Within ML-r²SCAN+rVV10, the orthorhombic LaScO₃(100)/tetragonal SnO(001) interface is found to have an interface dipole of -0.1 eV.

Within ML-r²SCAN+rVV10, the orthorhombic BiInO₃(110)/monoclinic La₂SiO₅(010) interface is found to have an interface dipole of 0.0 eV.

Within ML-r²SCAN+rVV10, the tetragonal TiH₂(101)/hexagonal AlN(101̄0) interface is found to have an interface dipole of 0.4 eV.

the tetragonal CuInS₂(110)/orthorhombic InVO₄(010) interface, lattice match 2 was studied in ML-r²SCAN+rVV10, where its interface dipole equals -1.3 eV.

the tetragonal Cu₂CdSnTe₄(101)/cubic AlAs(110) interface was studied in ML-r²SCAN+rVV10, where its interface dipole equals 0.0 eV.

Within ML-r²SCAN+rVV10, Pm-3m LiTl(100) on Pa-3 SrN2O6(100) is found to have an interface dipole of -1.7 eV.

Within ML-r²SCAN+rVV10, P-1 HfZrO4(001) [baddeleyite (001)] on P4/nmm BiOBr(001) is found to have an interface dipole of 0.5 eV.

Within ML-r²SCAN+rVV10, the cubic Li₂Te(110)/cubic RbI(100) interface is found to have an interface dipole of 1.0 eV.